Properties predicted by machine learning (not calculations):

| formula | method | remark | result |
|---|---|---|---|
| amorphous As28Se66Te6 | ML-r2SCAN+D3 | a learned potential made the glass | estimated band gap E_g excluding band-tail states 1.53 eV |
| As43Te30Ge18Se9 glass | ML-DFT-HSE06 | a learned potential made the glass | estimated band gap E_g excluding band-tail states 1.50 eV |
| GeON0.67 glass | ML-DFT-r2SCAN | a learned potential made the glass | estimated energy gap including band tails 2.47 eV |
| SiO2-Y2O3-Al2O3 glass (28.2 mol% Y2O3 and 12.7 mol% Al2O3, balance SiO2) | ML-DFT-HSE06 | a learned potential made the glass | estimated energy gap including band tails 5.67 eV |
| Ti0.64Te0.36O1.17N0.55 glass | ML-DFT-r2SCAN | a learned potential made the glass | estimated energy gap including band tails 1.77 eV |
| Te71Ge21Si8 glass | ML-DFT-HSE06 | a learned potential made the glass | estimated band gap E_g excluding band-tail states 1.32 eV |
| S36Ge32Se32 glass | ML-DFT-HSE06 | a learned potential made the glass | estimated band gap E_g excluding band-tail states 2.60 eV |
| Se69As11Ge10S10 glass | ML-DFT-HSE06 | a learned potential made the glass | estimated band gap E_g excluding band-tail states 2.35 eV |
| amorphous Se64Nb33Al3 oxynitride with 31% N | ML-DFT-HSE06 | a learned potential made the glass | estimated energy gap including band tails 2.86 eV |
| SiO2-Ta2O5-Sc2O3 glass (29.6 mol% Ta2O5 and 2 mol% Sc2O3, balance SiO2) | ML-DFT-HSE06 | a learned potential made the glass | estimated energy gap including band tails 5.07 eV |
| Sb49Si18S18Te15 glass | ML-DFT-HSE06 | a learned potential made the glass | estimated band gap E_g excluding band-tail states 1.45 eV |
| Se0.8S0.2 glass | ML-DFT-HSE06 | a learned potential made the glass | estimated band gap E_g excluding band-tail states 2.38 eV |
| Te25Ge23Si23S23Sb6 glass | ML-r2SCAN+D3 | a learned potential made the glass | estimated band gap E_g excluding band-tail states 1.36 eV |
| amorphous As46Mg25Al23Ta6 oxide | ML-DFT-r2SCAN | a learned potential made the glass | estimated energy gap including band tails 3.61 eV |
| Al2O3-Ta2O5-SiO2 glass (19.8 mol% SiO2 and 18 mol% Ta2O5, balance Al2O3) | ML-DFT-HSE06 | a learned potential made the glass | estimated energy gap including band tails 5.10 eV |
| MgO-SiO2-Al2O3 glass (38.3 mol% SiO2 and 9.3 mol% Al2O3, balance MgO) | ML-DFT-r2SCAN | a learned potential made the glass | estimated energy gap including band tails 4.15 eV |
| amorphous Sb16Si12Ga7Se65 | ML-r2SCAN+D3 | a learned potential made the glass | estimated band gap E_g excluding band-tail states 1.78 eV |
| amorphous As57Ti36Sr7 oxide | ML-DFT-r2SCAN | a learned potential made the glass | estimated energy gap including band tails 3.02 eV |
| SiO2-Al2O3-Y2O3 glass (22.9 mol% Al2O3 and 20 mol% Y2O3, balance SiO2) | ML-DFT-r2SCAN | a learned potential made the glass | estimated energy gap including band tails 4.58 eV |
| amorphous Sb30Ge4Te66 | ML-DFT-HSE06 | a learned potential made the glass | estimated band gap E_g excluding band-tail states 1.16 eV |
| amorphous Si65Sc30Co5 oxide | ML-DFT-r2SCAN | a learned potential made the glass | estimated energy gap including band tails 3.99 eV |
| amorphous Ta63La20Si17 oxide | ML-DFT-HSE06 | a learned potential made the glass | estimated energy gap including band tails 4.89 eV |
| SiO2-La2O3-Y2O3 glass (21.7 mol% La2O3 and 5.7 mol% Y2O3, balance SiO2) | ML-DFT-HSE06 | a learned potential made the glass | estimated energy gap including band tails 5.79 eV |
| amorphous Te19Se81 | ML-DFT-HSE06 | a learned potential made the glass | estimated band gap E_g excluding band-tail states 1.75 eV |